Machine-learning estimates for real and hypothetical materials.

With ML-r2SCAN, quasi-harmonic to first order, we obtain for Ca2Fe2C3 in C2/m a direction-averaged linear expansion coefficient α_L(300 K) computed with the r2SCAN functional of 9 ppm/K.
Calculations on orthorhombic VMoO₃ (vanadium molybdenum oxide) in #63 with ML-r2SCAN, quasi-harmonic to first order yield a direction-averaged linear expansion coefficient α_L(300 K) computed with the r2SCAN functional of 5 ppm/K.